{"formula": "AgCaGaF6", "sg": "P-31c", "xc": "ML-DFT-r2SCAN", "electronic part of the relative permittivity at the r²SCAN level": 2.23}
{"formula": "amorphous 78ZrO2-12.2Al2O3-9.8Y2O3 (mol%)", "xc": "ML-r2SCAN+rVV10", "remark": "a learned potential made the glass", "Young's modulus (Y) [GPa]": 138}
{"formula": "amorphous SiO2/HfO2 with an oxide layer of Ra", "xc": "ML-DFT-r2SCAN", "remark": "a learned potential made the glass; this method failed a lab check; the HfO2 is largely crystalline", "threshold-voltage change (ΔV_TH) [V]": -1.120}
{"formula": "LaAsO4", "sg": "P-4c2", "xc": "ML-DFT-r2SCAN", "electron effective mass [m₀]": 0.59}
{"formula": "La3Te4 bilayer", "xc": "ML-r2SCAN+rVV10", "remark": "this method failed a lab check", "work of adhesion (W_ad) [J/m2]": 0.288}
{"formula": "film of cubic Mo(100) on orthorhombic SiB3(110)", "xc": "ML-r2SCAN+rVV10", "remark": "this method failed a lab check", "ideal work of separation (W_sep) [J/m2]": 4.45}
{"formula": "NiRu2Te6", "sg": "P-3", "case": "Ru diffusion via vacancies, path: the easiest", "xc": "ML-r2SCAN on a learned potential's paths", "migration energy ΔE_m [eV]": 2.83}
{"formula": "PtZrO4", "sg": "P2/c", "xc": "ML-r2SCAN+U", "bulk elastic modulus [GPa]": 212}
{"formula": "Mn2V4O9", "sg": "P63/mcm", "xc": "ML-r2SCAN+U", "estimated band gap [eV]": 0.50}
{"formula": "La2Ir2GeBi", "sg": "P-6m2", "xc": "ML-DFT-r2SCAN", "plasma frequency ω_p [eV]": 3.56}
{"formula": "Sr2TiHfO6(211) surface", "sg": "Fm-3m", "xc": "an ML model of the study of adsorption in HSE06+D4 (starting from r2SCAN's structures)", "energy of adsorption of OH from the D4-corrected HSE06 hybrid functional [eV]": 0.57}
{"formula": "ZnxCd1−xS (x = 0.3125)/Si1−xGex (x = 0.65625) interface, strained to Ge (110)", "xc": "ML-HSE06 + spin-orbit coupling", "remark": "this method failed a lab check", "valence band offset E_v(Zn0.3125Cd0.6875S) − E_v(Si0.34375Ge0.65625) [eV]": -1.80}
{"formula": "La8Ag9Bi3Au4", "sg": "P4/mmm", "xc": "ML-DFT-r2SCAN", "estimated band gap [eV]": 0.00}
{"formula": "CsNi2TiO3(AsO4)", "sg": "R-3", "case": "(11-20)-oriented surface", "xc": "ML-r2SCAN+U+rVV10", "ionisation energy [eV]": 5.92}
{"formula": "Ga in Co at 450 K", "xc": "ML-DFT-r2SCAN", "free energy of solute segregation to grain boundaries [eV]": -0.20}
{"formula": "W3Tl gate electrode on ZrO2, with 2 O/nm² at the interface", "xc": "ML-DFT-r2SCAN", "remark": "a learned potential made the glass", "ideal work of separation with unrelaxed surfaces [J/m2]": 1.95}
{"formula": "RbZr2S3", "sg": "P-3m1", "case": "(0001) surface", "xc": "ML-DFT-r2SCAN", "work function [eV]": 2.07}
{"formula": "Te2CeYO6", "sg": "Fm-3m", "xc": "ML-DFT-HSE06", "electronic contribution to the dielectric constant": 4.46}
{"formula": "Te2Si(110) surface", "sg": "I4/mcm", "xc": "ML-DFT-r2SCAN", "γ_surf [J/m2]": 0.09}
{"formula": "Fe5Mg2SiB2", "sg": "Pm", "xc": "ML-DFT-r2SCAN", "plasma frequency ω_p [eV]": 2.18}
{"formula": "Ir3Ni gate electrode on HfO2", "xc": "ML-DFT-r2SCAN", "remark": "a learned potential made the glass", "ideal work of separation with unrelaxed surfaces [J/m2]": 1.93}
{"formula": "Tl4As2OsCl14", "sg": "Cc", "xc": "ML-r2SCAN+rVV10", "estimated band gap [eV]": 0.89}
{"formula": "a-Ge34Sb13Te53", "xc": "ML-DFT-HSE06", "remark": "a learned potential made the glass", "estimated band gap excluding tail states [eV]": 1.19}
{"formula": "Al5Sn5Te2As5Se3", "sg": "P-1", "xc": "ML-DFT-HSE06", "estimated band gap [eV]": 0.73}
{"formula": "Lu8PdGe7O28", "sg": "P1", "xc": "ML-DFT-r2SCAN", "shear modulus of elasticity [GPa]": 59}
{"formula": "single-layer PdSe2/In(001)", "xc": "ML-r2SCAN+rVV10 with HSE06 band edges", "remark": "this method failed a lab check", "electron injection barrier [eV]": 0.65}
{"formula": "MnV5O12", "sg": "C2", "case": "neutral O vacancy, O-rich", "xc": "ML-DFT-r2SCAN", "defect formation enthalpy ΔH_f [eV]": 3.72}
{"formula": "Sc2HfO5", "sg": "Cmcm", "xc": "ML-DFT-r2SCAN", "ε(0)": 13.4}
{"formula": "Al4Cu5SiRu10", "sg": "P3m1", "case": "Ru migration by the vacancy mechanism, path: the easiest", "xc": "ML-r2SCAN on a learned potential's paths", "migration energy ΔE_m [eV]": 2.07}
{"formula": "InxGa1−xAs (x = 0.6875)/ZnS1−xTex (x = 0.625) interface, strained to InP (001)", "xc": "ML-HSE06 + spin-orbit coupling", "remark": "this method failed a lab check", "conduction band offset E_c(ZnS0.375Te0.625) − E_c(In0.6875Ga0.3125As) [eV]": 1.03}
{"formula": "film of hexagonal NbB2(10-11) on monoclinic Ni3Sn4(001)", "xc": "ML-r2SCAN+rVV10", "remark": "this method failed a lab check", "ideal work of separation (W_sep) [J/m2]": 2.24}
{"formula": "SrSO4(10-1) surface", "sg": "C2/m", "case": "from the bulk band edges", "xc": "ML-DFT-r2SCAN", "ionisation energy [eV]": 7.50}